# Learned estimates of DFT results for real and hypothetical materials

According to ML-hybrid DFT (HSE06), Rb₃Sr₂PuO₆ in P1 has an estimated energy gap of 3.18 eV.
At the ML-GW (G₀W₀@r²SCAN) level, VO(SbO₄) in P4₂/mbc shows an estimated energy gap of 3.90 eV.
At the ML-HSE06 with spin-orbit coupling level, Tl₂Cu₃AlSe₄ in C222 shows an estimated energy gap of 1.09 eV.
According to ML-DD-RSH-CAM with spin-orbit coupling, Na₂Ba₂ZrTiTa₂O₁₂ in R3̄m has an estimated energy gap of 4.57 eV.
According to ML-hybrid DFT (HSE06), KNiPO4 in Pna21 has an estimated energy gap of 4.90 eV.
At the ML-hybrid DFT (HSE06) level, CuMn₂GeSiAs₅ in Cm shows an estimated energy gap of 0.00 eV.
According to ML-hybrid DFT (HSE06), Rb₅S₃F in P4/ncc has an estimated energy gap of 2.96 eV.
At the ML-hybrid DFT (HSE06) level, Sr₇HgO₈ in Fm3̄m shows an estimated energy gap of 2.82 eV.
At the ML-hybrid DFT (HSE06) level, Ti3PbO8 in P-1 shows an estimated energy gap of 3.02 eV.
According to ML-hybrid DFT (HSE06), RaCa₂LaMnFeNb₂O₁₂ in Cc has an estimated energy gap of 2.15 eV.
At the ML-DD-r²SCANH with spin-orbit coupling level, ZnH₂ in I4̄2d shows an estimated energy gap of 5.91 eV.
At the ML-hybrid DFT (HSE06) level, B₂TeO₆ in Ibam shows an estimated energy gap of 4.52 eV.
According to ML-hybrid DFT (HSE06), Ce₃Tl₇Zn₁₄In₃AgS₂₈ in R3̄m has an estimated energy gap of 1.54 eV.
According to ML-evGW0, Sr₂CaAs₄ in P2₁/c has an estimated energy gap of 1.47 eV.
At the ML-hybrid DFT (HSE06) level, Th6MnCl11 in C2/m shows an estimated energy gap of 0.52 eV.
At the ML-hybrid DFT (HSE06) level, Rb₄ZnMo₃O₁₂ in P2₁2₁2₁ shows an estimated energy gap of 5.68 eV.
According to ML-hybrid DFT (HSE06), TiH₁₄C₉Cl₂O in P1̄ has an estimated energy gap of 3.33 eV.
According to ML-G0W0 with spin-orbit coupling, Si₈BiP₇O₈ in Pnna has an estimated energy gap of 3.47 eV.
At the ML-hybrid DFT (HSE06) level, Zr2N2Te in P63/mmc shows an estimated energy gap of 0.13 eV.
At the ML-hybrid DFT (HSE06) level, CsFe₂P₆O₁₈ in C2/m shows an estimated energy gap of 0.23 eV.
At the ML model of an optimally tuned hybrid with spin-orbit coupling level, CuAl₃P₂S₂ in C2/m shows an estimated energy gap of 2.33 eV.
At the ML-hybrid DFT (HSE06) level, Be₆TeB₄ in Cmcm shows an estimated energy gap of 0.00 eV.
According to ML-hybrid DFT (HSE06), LiTlSe₂ in I4/mcm has an estimated energy gap of 0.88 eV.
At the ML-hybrid DFT (HSE06) level, B5H16NO5P in P-1 shows an estimated energy gap of 7.52 eV.